These calculated values have been blurred a little, so none is exact

Y on Hf's site next to interstitial F in monoclinic HfO2 in P21/c was studied in approximate HSE06 (remark: Y_Hf–F_i(0) can rearrange into a lower defect; the host may rearrange around Y_Hf–F_i(0); Y_Hf–F_i can rearrange into a lower defect; the host may rearrange around F_i(0); F_i can rearrange into a lower defect), where its binding energy (positive if they attract) (between neutral defects) equals 0.44 eV.
The oxygen–gallium complex (O_i–Ga_Si) in 4H-SiC was studied in approximate HSE06, where its binding energy (positive if they attract) (Ga_Si(-1) + O_i(+1) → Ga_Si–O_i(0)) equals 0.99 eV.